Rough figures, taken from calculations and perturbed at random

Al2O3 [R-3c], In_Al-V_Al pair in charge state -3, corundum; approximate r2SCAN; migration barrier (in all three dimensions) 2.55 eV